{"compound": "Na3La5Hg3F24", "space_group": "Cmcm", "method": "ML-r2SCAN", "hole effective mass mp* [mₑ]": 9}
{"compound": "La2PdScO6", "space_group": "C2/m", "method": "ML-HSE06", "ε_inf": 5.1}
{"compound": "CuAu(101) on polar orthorhombic hafnia-structured ZrO2(100)", "method": "ML-r2SCAN+rVV10 with HSE06 band edges", "Schottky barrier to the conduction band [eV]": 1.5}
{"compound": "HfZr2Al2", "space_group": "P4/mbm", "method": "ML-r2SCAN", "enthalpy of formation [eV atom⁻¹]": -0.4}